Machine-learning estimates for materials that may not exist

Rb2EuCl4 (P42/nmc) by ML-r2SCAN+rVV10 -> separation of the two highest valence bands in the VBM spin channel 0.000 eV
MnBr2O7 (P63/m) by ML-r2SCAN+U -> separation of the two highest valence bands in the VBM spin channel 0.004 eV
KTlCu2Br4 (I222, orthorhombic) by ML-r2SCAN+rVV10 -> separation of the two highest valence bands in the VBM spin channel 0.315 eV
KFeRuO6 (P312) by ML-r2SCAN+U -> separation of the two highest valence bands in the VBM spin channel 0.064 eV
KCuUSe3 (Cmcm) by ML-r2SCAN+rVV10 -> separation of the two highest valence bands in the VBM spin channel 0.007 eV
NaBiCr4O8 (P2/m) by ML-r2SCAN+U -> separation of the two highest valence bands in the VBM spin channel 0.122 eV
MnTe2 (Pa-3, cubic) by ML-r2SCAN -> separation of the two highest valence bands in the VBM spin channel 0.015 eV
CuCrZrS4 (P2/m, monoclinic) by ML-r2SCAN -> separation of the two highest valence bands in the VBM spin channel 0.029 eV